Rough figures, taken from calculations and perturbed at random

At the approximate HSE06 level, an extra, interstitial copper atom in alpha-Al2O3 shows a transition level for +3/+2 relative to the VBM of 0.7 eV.
According to approximate HSE06, N at a site normally held by Si with the Si monovacancy as its nearest neighbour in silicon has a transition level for +1/0 relative to the VBM of 0.65 eV.
At the approximate HSE06 level, tin at a silicon site paired with an O_i interstitial in α-quartz SiO2 (P3221) shows a location of ε(+2/+1) above the valence band edge of 1.08 eV.
According to approximate HSE06, the 1NN complex of P at a site normally held by C with the N_C substitutional defect in 4H-SiC has a transition level above valence band (+2/+1) of 2.15 eV.